Compound & Symmetry & Case & Method & Surface energy per unit area [J/m2] \\
\hline
KBa3GeSe3 & I-43m & (100) surface & ML-r2SCAN & 0.32 \\
(101) O$_{4}$Sr$_{2}$Zr surface & I4/mmm, tetragonal & - & ML-r2SCAN & 1.01 \\
(0001) IMnO$_{6}$Tl surface & P312, trigonal & - & ML-r2SCAN & 0.21 \\
(01$\bar{1}$5) AsCd$_{7}$DySe$_{8}$Te$_{7}$Zn$_{8}$ surface & R3m, rhombohedral & - & ML-r2SCAN & 0.44 \\
(20$\bar{1}$) Bi$_{2}$Ga$_{3}$Se surface & C2/m, monoclinic & - & ML-r2SCAN+rVV10 & 0.30 \\
(010) O$_{6}$S$_{2}$Si surface & P2$_{1}$/c, monoclinic & - & ML-r2SCAN & 0.64 \\
Sc2Au4ZnIn & R-3m & (10-11) surface & ML-PBEsol & 1.20 \\
(301) Ba$_{4}$Cu$_{2}$O$_{9}$Sc$_{2}$ surface & Fmmm, orthorhombic & - & ML-r2SCAN & 0.93 \\
(111) AuGaGe$_{2}$ surface & I$\bar{4}$2d, tetragonal & - & ML-r2SCAN+rVV10 & 0.82 \\
(102) C$_{2}$Nb$_{4}$Rh surface & P2$_{1}$2$_{1}$2, orthorhombic & - & ML-r2SCAN & 2.61 \\
(100) GeO$_{4}$V surface & P$\bar{4}$2$_{1}$m, tetragonal & - & ML-r2SCAN+U & 1.03 \\
(111) As$_{3}$Ba$_{12}$Sb$_{10}$ZnZr surface & Pm, monoclinic & - & ML-r2SCAN & 0.46 \\